Estimated by a model fitted to DFT

| compound | symmetry | case | functional | remark | result |
|---|---|---|---|---|---|
| hafnium oxide | Pca2$_{1}$ | F at an interstitial site neighboring S incorporated on the O sublattice | estimated hybrid DFT (HSE06) | shallow levels aren't counted | double acceptor level (1-/2-) above E$_{v}$ 5.91 eV |
| aluminum arsenide | F$\bar{4}$3m | migration of the Nb$_{\mathrm{Al}}$–Vac$_{\mathrm{Al}}$ pair, zinc-blende, singly negative | ML-predicted hybrid DFT (HSE06) | - | migration barrier 2.02 eV |
| diamond-cubic germanium | Fd$\bar{3}$m | vanadium at an interstitial site neighboring a substitutional Zn impurity | ML-estimated hybrid DFT (HSE06) | shallow levels aren't counted | donor level (1+/0) above E$_{v}$ 0.08 eV |
| bixbyite scandium oxide | - | Y incorporated on the Sc sublattice neighboring N incorporated on the O sublattice | ML-predicted hybrid DFT (HSE06) | - | pairing energy for (N$_{\mathrm{O}}$–Y$_{\mathrm{Sc}}$)$^{0}$ formed from N$_{\mathrm{O}}^{0}$ + Y$_{\mathrm{Sc}}^{0}$ (energy cost of separating the pair) 0.04 eV |
| alpha-quartz SiO2 | P3221 | N on O's site next to Nb on Si's site | ML-hybrid DFT (HSE06) | - | pairing energy for (N$_{\mathrm{O}}$–Nb$_{\mathrm{Si}}$)$^{2-}$ formed from N$_{\mathrm{O}}^{1-}$ + Nb$_{\mathrm{Si}}^{1-}$ (energy cost of separating the pair) -0.7 eV |
| ceria (CeO$_{2}$) | - | Cr at an interstitial site neighboring Y incorporated on the Ce sublattice | ML-estimated hybrid DFT (HSE06) | shallow levels aren't counted | donor level (1+/0) below E$_{c}$ 0.86 eV |
| beta-silicon nitride | - | Si vacancy defect neighboring Y incorporated on the Si sublattice | surrogate hybrid DFT (HSE06) | - | pairing energy for E$_{F}$ at the CBM (energy cost of separating the pair) -0.86 eV |
| beta-Ga2O3 | C2/m | Mg on Ga's site next to interstitial Mn | ML-estimated hybrid DFT (HSE06) | - | pairing energy for (Mg$_{\mathrm{Ga}}$–Mn$_{\mathrm{i}}$)$^{1+}$ formed from Mg$_{\mathrm{Ga}}^{1-}$ + Mn$_{\mathrm{i}}^{2+}$ (energy cost of separating the pair) 1.12 eV |
| CuAu-type InGaAs$_{2}$ | - | Mg incorporated on the In sublattice neighboring an In-on-As antisite, chemically ordered alloy | estimated hybrid DFT (HSE06) | - | pairing energy for (In$_{\mathrm{As}}$–Mg$_{\mathrm{In}}$)$^{1+}$ formed from In$_{\mathrm{As}}^{1+}$ + Mg$_{\mathrm{In}}^{1-}$ + h⁺ (energy cost of separating the pair) 0.72 eV |
| wurtzite AlN | P63mc | Ag on Al's site next to interstitial Li | estimated hybrid DFT (HSE06) | shallow levels aren't counted | donor level (1+/0) below E$_{c}$ 4.98 eV |
| argutite (germanium dioxide) | - | Be incorporated on the Ge sublattice neighboring As incorporated on the Ge sublattice | ML-estimated hybrid DFT (HSE06) | - | pairing energy for (As$_{\mathrm{Ge}}$–Be$_{\mathrm{Ge}}$)$^{1-}$ formed from As$_{\mathrm{Ge}}^{1+}$ + Be$_{\mathrm{Ge}}^{2-}$ (energy cost of separating the pair) 1.02 eV |
| zincblende indium phosphide | F$\bar{4}$3m | H at an interstitial site neighboring Te incorporated on the P sublattice | estimated hybrid DFT (HSE06) | - | pairing energy for neutral defects (energy cost of separating the pair) 0.7 eV |
| 2H-tungsten diselenide | - | Zr incorporated on the W sublattice neighboring N incorporated on the Se sublattice | ML-hybrid DFT (HSE06) | - | pairing energy for neutral defects (energy cost of separating the pair) 0.47 eV |
| monoclinic zirconia | - | O self-interstitial neighboring Lu incorporated on the Zr sublattice | estimated hybrid DFT (HSE06) | - | pairing energy for (Lu$_{\mathrm{Zr}}$–O$_{\mathrm{i}}$)$^{1+}$ formed from Lu$_{\mathrm{Zr}}^{1-}$ + O$_{\mathrm{i}}^{2+}$ (energy cost of separating the pair) 0.78 eV |
| zincblende gallium phosphide | - | P self-interstitial neighboring Cr at an interstitial site | ML-predicted hybrid DFT (HSE06) | shallow levels aren't counted | acceptor level (0/1-) above E$_{v}$ 1.84 eV |
| zinc sulfide | F$\bar{4}$3m | migration of the Ge$_{\mathrm{Zn}}$–Vac$_{\mathrm{Zn}}$ pair, zinc-blende, doubly negative | surrogate DFT (r2SCAN) | - | migration barrier 1.73 eV |
| wurtzite gallium nitride | - | Cl at an interstitial site neighboring Fe incorporated on the Ga sublattice | estimated hybrid DFT (HSE06) | shallow levels aren't counted | donor level (1+/0) above E$_{v}$ 1.76 eV |
| c-boron arsenide | - | Na at an interstitial site neighboring a B vacancy defect | ML-predicted hybrid DFT (HSE06) | shallow levels aren't counted | donor level (1+/0) below E$_{c}$ 1.78 eV |
| 4H-silicon carbide | P6$_{3}$mc | Si vacancy defect neighboring P incorporated on the C sublattice | ML-hybrid DFT (HSE06) | - | pairing energy for E$_{F}$ at the VBM (energy cost of separating the pair) 1.6 eV |
| cubic diamond (carbon) | - | substitutional Sn impurity neighboring a substitutional Sc impurity | estimated hybrid DFT (HSE06) | shallow levels aren't counted | donor level (1+/0) above E$_{v}$ 3.29 eV |
| HfZrO4 | Pc | Ge on Hf's site next to Re on Hf's site, an ordered alloy | estimated hybrid DFT (HSE06) | - | pairing energy for neutral defects (energy cost of separating the pair) 0.08 eV |
| zinc-blende GaAs | F-43m | Lu on Ga's site next to Se on As's site | surrogate hybrid DFT (HSE06) | - | pairing energy for (Lu$_{\mathrm{Ga}}$–Se$_{\mathrm{As}}$)$^{1+}$ formed from Lu$_{\mathrm{Ga}}^{0}$ + Se$_{\mathrm{As}}^{1+}$ (energy cost of separating the pair) 0.18 eV |
| 2H-tungsten disulfide | - | Mo incorporated on the W sublattice neighboring Be incorporated on the W sublattice | ML-estimated hybrid DFT (HSE06) | - | pairing energy for (Be$_{\mathrm{W}}$–Mo$_{\mathrm{W}}$)$^{2-}$ formed from Be$_{\mathrm{W}}^{2-}$ + Mo$_{\mathrm{W}}^{0}$ (energy cost of separating the pair) -0.11 eV |
| indium oxide | Ia$\bar{3}$ | migration of the Cr interstitial, bixbyite, net charge +4 | surrogate DFT (r2SCAN) | - | migration barrier 1.49 eV |
| yttrium oxide | Ia$\bar{3}$ | migration of the S interstitial, bixbyite, doubly negative | surrogate hybrid DFT (HSE06) | - | migration barrier 1.65 eV |
| zinc selenide | F$\bar{4}$3m | migration of the Ti interstitial, zinc-blende, singly positive | surrogate DFT (r2SCAN) | - | migration barrier 1.34 eV |
| rutile titanium dioxide | - | Na incorporated on the Ti sublattice neighboring Br incorporated on the O sublattice | surrogate hybrid DFT (HSE06) | - | pairing energy for neutral defects (energy cost of separating the pair) 3.78 eV |
| α-alumina | - | Sr incorporated on the Al sublattice neighboring C incorporated on the O sublattice | ML-hybrid DFT (HSE06) | shallow levels aren't counted | double donor level (2+/1+) above E$_{v}$ 2.46 eV |
| IGZO | P2/m | Si incorporated on the In sublattice neighboring S incorporated on the O sublattice, chemically ordered alloy | estimated hybrid DFT (HSE06) | shallow levels aren't counted | transition level (3+/1+) above E$_{v}$ 0.94 eV |
| wurtzite zinc oxide | - | Na incorporated on the Zn sublattice neighboring I incorporated on the O sublattice | ML-predicted hybrid DFT (HSE06) | - | pairing energy for (I$_{\mathrm{O}}$–Na$_{\mathrm{Zn}}$)$^{3+}$ formed from I$_{\mathrm{O}}^{2+}$ + Na$_{\mathrm{Zn}}^{1-}$ + 2 h⁺ (energy cost of separating the pair) 2.37 eV |
| Si | Fd-3m | Ga migration by the interstitial mechanism, diamond-cubic, charge 0 | surrogate DFT (r2SCAN) | - | migration barrier 1.16 eV |
| cassiterite (tin dioxide) | - | O-on-Sn antisite neighboring Li incorporated on the Sn sublattice | ML-hybrid DFT (HSE06) | - | pairing energy for neutral defects (energy cost of separating the pair) 2.7 eV |